# Approximate values from a learned model for known or invented materials (not first-principles results)

| compound | theory | d_min (film–substrate) [angstrom] |
|---|---|---|
| I41/a BaMoO4(001)/C2/m Ga2O3(100) junction | ML-r2SCAN+rVV10 | 2.07 |